Machine-learning estimates, not calculations

Sc_Hf-Y_Hf in HfZrO4 in Pc, #7 (long-range-ordered alloy) was studied in surrogate HSE06 (remark: shallow levels aren't counted), where its (+/2+) thermodynamic transition level below the conduction band edge equals 5.16 eV. Within estimated HSE06, Zn_Ga-Cl_i in zinc-blende GaAs in F-43m, #216 (remark: shallow levels aren't counted) is found to have a (−/0) thermodynamic transition level below the conduction band edge of 0.27 eV.